Surrogate-model predictions for known or invented materials (not calculations)

Formula & Space group & Case & Functional & Enthalpy of dissolution of the solute from its elemental form [eV] \\
\hline
3C-Ag & - & dilute Pt solute & ML-r²SCAN & 0.0 \\
Nb & Im-3m & dilute La solute & ML-r²SCAN & 2.0 \\
C & P6$_3$/mmc, No. 194 & dilute Ag solute & ML-r2SCAN+rVV10 & 7.6 \\